Neural-network predictions for real and hypothetical materials (not calculations).

* Na3MnF7 in P4/mbm, #127: ML-r²SCAN+U magnetisation 0.247 T